Rough figures, taken from calculations and perturbed at random

- tetragonal ZrO2, interstitially diffusing F, q = -1: approximate r2SCAN (remark: With this defect the whole of the smaller supercell can distort from the tetragonal structure, and fall in r2SCAN by 0.4 eV) long-range migration barrier (in all three dimensions) 1.38 eV
- wurtzite ZnO, Sn-on-Zn substitution directly beside Sn on the Zn sublattice: approximate HSE06 (remark: Sn_Zn–Sn_Zn(+4) may not be converged) reaction energy gain for Sn_Zn(+2) + Sn_Zn(+2) → Sn_Zn–Sn_Zn(+4) -1.36 eV
- monoclinic HfO2 (P21/c), nearest-neighbor pair of Sn on the Hf site and N at an O site: approximate HSE06 (remark: the host may rearrange around N_O–Sn_Hf(+5)) +5/+4 level, VBM-referenced 0.12 eV
- 4H-SiC (P63mc), one N atom in an interstitial position immediately neighbouring Cl substituting for C: approximate HSE06 (remark: Cl_C–N_i(+2) is lower with its parts further apart; N_i can rearrange into a lower defect) binding energy (Fermi level at the valence band's top) -1.78 eV